These calculated values have been blurred a little, so none is exact

Q: What does approximate HSE06 give for the (La_{Hf} + Li_{i}) complex in monoclinic HfO2 (remark: some electrons of La_Hf–Li_i(-2) may be the host's own; some electrons of Li_i(-1) may be the host's own)?
A: The binding energy (positive means attraction) for La_{Hf}^- + Li_{i}^- ⇌ (La_{Hf}–Li_{i})^2- is -0.08 eV.